Estimated by a model fitted to DFT

Crystal, Symmetry, System, Functional, Result
polar orthorhombic HfO2, -, single Ti atom replacing Hf immediately neighbouring an interstitial H atom, ML-HSE06, E_B (neutral) 2.26 eV
wurtzite GaN, P63mc, As_N-C_i complex, ML-HSE06, energy gain upon As_N(0) + C_i(0) → As_N–C_i(0) 0.3 eV
anatase (TiO2), -, Co at an interstitial site in the first coordination shell of a single Al atom replacing Ti, estimated HSE06, binding energy (positive if they attract) (Al_Ti(0) + Co_i(+3) → Al_Ti–Co_i(+3)) 0.5 eV
rutile SnO2, -, nearest-neighbour configuration of the V_Sn defect and Se occupying one O site, ML-HSE06, binding energy (positive if they attract) (Fermi level at the conduction band's bottom) 2.28 eV
wurtzite AlN, P63mc, Y on the Al sublattice and the Si-on-N substitution side by side, estimated HSE06, charge-conserving binding energy for Si_N(+4) + Y_Al(0) → Si_N–Y_Al(+4) 1.43 eV
diamond cubic Si, -, substitutional Ge on the Si sublattice beside Ag replacing a Si atom, ML-predicted HSE06, pair binding energy at total charge 0 0.11 eV
4H-SiC, -, first-neighbour pair formed by F on the C sublattice and Pt substituting for Si, surrogate HSE06, complex binding energy with E_F at the conduction band's bottom 3 eV
"hafnon, HfSiO4", -, complex of barium at a hafnium site and a tungsten atom occupying a silicon site, estimated HSE06, "energy lowering upon pairing, Ba_Hf(-2) + W_Si(-1) → Ba_Hf–W_Si(-3) -0.3 eV"
alpha-Al2O3, -, complex of Ca at an Al site and Ta at an Al site, ML-estimated HSE06, charge-neutral pair binding energy 5.6 eV
"Hf0.5Zr0.5O2 in hafnia's polar orthorhombic form, with Hf and Zr in alternate (001) planes", -, interstitial O in the first coordination shell of a vacant Zr site, ML-predicted HSE06, binding energy (positive if they attract) (Fermi level at the host's own trapped hole's level) 2.4 eV
InGaZnO4, P2/m, "complex of the Zn-on-Ga substitution and Sc substituting for In at nearest-neighbour separation, an ordered alloy", ML-estimated HSE06, energy released by the reaction Sc_In(0) + Zn_Ga(0) → Sc_In–Zn_Ga(0) 0.06 eV
ZrSiO4, I41/amd, "extra, interstitial F atom beside a Cu atom at an interstitial site", ML-HSE06, binding energy of the 0 complex 0.77 eV
β-Si3N4, -, 1NN complex of an interstitial Cr atom with a single Si atom replacing N, ML-predicted HSE06, equilibrium binding energy at mid-gap 1.68 eV
wurtzite ZnO, P63mc, Mn substituting for Zn and S on the O sublattice side by side, ML-estimated HSE06, pair binding energy (Mn_Zn(0) + S_O(0) → Mn_Zn–S_O(0)) 0.13 eV